These calculated values have been blurred a little, so none is exact

Task: estimate the approximate r2SCAN result for mobile interstitial B, q = +1 in zinc-blende AlAs.
Answer: kinetic barrier to long-range diffusion (in all three dimensions) 0.14 eV

Q: What does approximate r2SCAN give for mobile interstitial Ar with charge 0 in InGaAs2 (ordered zinc-blende) (remark: In r2SCAN, at the highest saddle, a mostly filled level lies 0.19 eV above the host's conduction edge, so with that method's gap the defect may not hold this charge there)?
A: The energy barrier for diffusion (excluding formation) (within the (0 0 1) plane) is 0.96 eV.

Task: estimate the approximate r2SCAN result for Sn migration by the vacancy mechanism in W (Im-3m) (bcc, on W's site, paired with a vacancy of W).
Answer: migration enthalpy (in all three dimensions) 2.07 eV

Task: estimate the approximate r2SCAN result for interstitial Sb atoms carrying total charge -1 in bulk hexagonal BN (remark: The lowest form's or the saddle's largest moves, in the smaller cell and then in HSE06, add up to over 0.8 Å, so HSE06's value is less sure).
Answer: diffusion barrier (within the (0 0 1) plane) 0.02 eV

Q: What does approximate HSE06 give for the Pt interstitial in charge state +2 in YOF (rhombohedral) (remark: In r2SCAN the search met a form with two or more host atoms on other elements' sites, 2.5 eV under the path's top; The r2SCAN search in 96 sites also met a path whose top is at only about 2.0 eV)?
A: The migration barrier (within the (0 0 1) plane) is 2.58 eV.

Task: estimate the approximate r2SCAN result for Si on Ag moving with a neighbouring V_Ag in fcc Ag.
Answer: migration barrier (in all three dimensions) 0.32 eV

Q: What does approximate HSE06 give for N_O–V_O pair in charge state -1 in Al2O3 (C2/m) (θ-phase) (remark: At the highest saddle the closed shell isn't the lowest electronic state)?
A: The rate-limiting migration barrier (along [0 1 0]) is 4.88 eV.

Q: What does approximate r2SCAN give for Ta migration by the vacancy mechanism in HfO2 (P21/c) (monoclinic, on Hf's site, paired with a vacancy of Hf, charge -3)?
A: The kinetic barrier to long-range diffusion (along [0 0 1]) is 3.33 eV.

Task: estimate the approximate r2SCAN result for Ni_Ta + V_Ta complex in TaC (Fm-3m) (rock-salt).
Answer: rate-limiting migration barrier (in all three dimensions) 3.91 eV

Task: estimate the approximate HSE06 result for Be(i), q = +2 in CaF2 (fluorite-type).
Answer: migration enthalpy (in all three dimensions) 0.78 eV

Q: What does approximate r2SCAN give for migration of interstitial Ru in SnO2 (P42/mnm) (rutile, charge +2) (remark: At the highest saddle the closed shell isn't the lowest electronic state; If the spin changes on the way, to 2 unpaired electrons, the barrier in r2SCAN could be as low as 1.88 eV)?
A: The hopping barrier for long-range diffusion (in all three dimensions) is 2.01 eV.

Q: What does approximate r2SCAN give for Si on interstitial sites carrying total charge +4 in AlN (P63mc) (wurtzite) (remark: r2SCAN's barrier changed by +0.40 eV from the smaller supercell to the larger, so it may not be converged in the cell's size)?
A: The diffusion barrier (within the (0 0 1) plane) is 3.34 eV.